# Learned estimates of DFT results for possibly hypothetical materials

ML-r2SCAN run on YCuSn (Pnma) finished: enthalpy of formation = -0.6 eV per atom
ML-r2SCAN and r2SCAN+rVV10 run on C4H7O4N7 (P-1) finished: static k value = 4.5
ML-r2SCAN+rVV10 run on melt-quenched amorphous Te-Se-Si-Ge (23 at.% Se, 13 at.% Si and 3 at.% Ge, balance Te) (remark: a learned potential made the glass) finished: ΔE_form = 0.0 eV per atom
ML-r2SCAN+rVV10 run on AgMgPS4 (Pm) (remark: without LO-TO splitting) finished: highest-frequency Γ mode without LO–TO splitting = 561 1/cm